At the ML-r2SCAN with HSE06 band edges level, the interface between Sc and c-BN (001) (remark: this method failed a lab check) shows an electron Schottky barrier of 3.22 eV.
According to ML-HSE06 hybrid DFT, CsDySeO (P6₃mc) (remark: 4f levels left out) has a predicted band gap of 3.18 eV.
According to ML-r2SCAN+U, Na2Ti2VPtO8 (P4322) has a bulk elastic modulus of 146 GPa.
At the ML-r2SCAN meta-GGA level, CaGa₄ (401) (C2/m) shows a surface energy σ of 0.73 J m-2.
At the ML-r2SCAN with hybrid band edges level, a-Ga₀.₈Si₀.₂O₁.₆/GaN (remark: a learned potential made the glass; this method failed a lab check) shows a conduction band offset (CBO, barrier for electrons) of 1.03 eV.
According to ML-r2SCAN+rVV10 with HSE06 band edges, a Cu_S center in Cu₂GaBS₄ (I4̄2m) (remark: further charges may be stable) has a charge-state transition level (0/−1) referenced to the VBM of 1.34 eV.
At the ML-r2SCAN meta-GGA level, the (011) surface of NaPtPaS3 (Imma) shows an IP of 4.39 eV.
According to ML-r2SCAN with hybrid band edges, a-La₀.₆Ga₀.₄O₁.₅/4H-SiC (remark: a learned potential made the glass; this method failed a lab check) has a conduction band offset (CBO, barrier for electrons) of 0.11 eV.
At the ML-r2SCAN meta-GGA level, dilute-limit In incorporation in Ni (nickel) (Fm3̄m) shows a heat of solution with respect to the pure elemental solute of 0.38 eV.
According to ML-r2SCAN meta-GGA, CaNiCuGa2 (I-4m2) has a modulus of rigidity of 24.5 GPa.
According to ML-r2SCAN meta-GGA, the (13-1) surface of Ag2GeTe2Se (Cc) has a surface energy σ of 0.26 J m-2.
According to ML-r2SCAN with HSE06 band edges, Ta2B on ZnO(10-10) (remark: this method failed a lab check) has an electron Schottky barrier of -0.15 eV.
At the ML-r2SCAN and r2SCAN+rVV10 level, TlO(NO₃) (Pcca) shows a high-frequency dielectric constant of 3.76.
At the ML-r2SCAN meta-GGA level, Ca2As7I (P213) shows an electron effective mass of 1.78 mₑ.
At the ML-r2SCAN+D3 level, non-crystalline As₂₁Sb₂₇S₅₂ (at.%) (remark: a learned potential made the glass) shows a predicted E_g (without band tails) of 1.76 eV.
According to ML-r2SCAN meta-GGA, (NO)(SO₂)(BF₄) (P1) has a bulk elastic modulus of 10.9 GPa.
According to ML-HSE06 hybrid DFT, non-crystalline Si₀.₅₁Y₀.₄₉O₁.₄₃₄N₀.₂₁₄ (remark: a learned potential made the glass) has a predicted electronic gap counting tail states of 4.83 eV.
According to ML-r2SCAN+rVV10, a trigonal ZrS₂ (0001)/trigonal Si₃N₄ (101̄0) stack (remark: this method failed a lab check) has a work of separation of 0.68 J m-2.
According to ML-r2SCAN meta-GGA, V₈Cu₃AsRh₅ (P6₃/mmc) has a modulus of rigidity of 84 GPa.
At the ML-r2SCAN+rVV10 with HSE06 band edges level, orthorhombic AuSn₄ (001)/cubic Lu₂O₃ (110) (remark: this method failed a lab check) shows an electron Schottky barrier of 2.17 eV.
At the ML model of a learned potential level, non-crystalline Al₀.₆₇Ge₀.₃₃O₁.₄₂₇N₀.₁₅₉ shows a ρ_mass of 3.33 g/cc.
At the ML-r2SCAN meta-GGA level, a-Ca₆₉Fe₂₁Si₁₀ (at.%) (remark: a learned potential made the glass) shows an energy of formation of 0.05 eV/atom.
At the ML-r2SCAN meta-GGA level, Co₉Sb₄N₂ (211) (Pm3̄m) shows a work function φ of 4.52 eV.
At the ML-r2SCAN meta-GGA level, AcInN₂ (010) (P1̄) (from the bulk band edges) shows an IP of 3.54 eV.
According to ML-r2SCAN meta-GGA, the (10-12) surface of ScB2 (P6/mmm) has a surface energy σ of 2.94 J m-2.
At the ML-r2SCAN meta-GGA level, non-crystalline (ZrO₂)₀.₇₆₅(Al₂O₃)₀.₁₆₇(Ta₂O₅)₀.₀₆₈ (remark: a learned potential made the glass) shows a static dielectric constant of 19.4.
At the ML-r2SCAN meta-GGA level, the (211) surface of PtSnSb (Im-3m) shows a work function φ of 4.45 eV.
According to ML-HSEsol, SrMg3Zn12Te16 (I-43m) has a predicted band gap of 2.25 eV.
According to ML-r2SCAN meta-GGA, MgIr₂Al₂ (P4/nmm) has a formation energy per atom of -0.72 eV/atom.
According to ML-HSE06 hybrid DFT, Lu₂CdS₂O₂ (P1̄) has a predicted band gap of 3.38 eV.
At the ML-r2SCAN+rVV10 level, non-crystalline Ge₃Te₂₁Se₇₆ (at.%) (remark: a learned potential made the glass) shows an energy of formation of 0.07 eV/atom.
At the ML-r2SCAN meta-GGA level, a V_Pd⁰ center in Fe₄PdPt₁₅ (P4₂/ncm) (μ_Pd at the Pd-rich limit) shows an E_form of 0.85 eV.